Machine-learning estimates, not calculations

tetragonal ZrO2, diffusing Y interstitials in charge state +3
functional: ML-predicted HSE06
rate-limiting migration barrier: 2.45 eV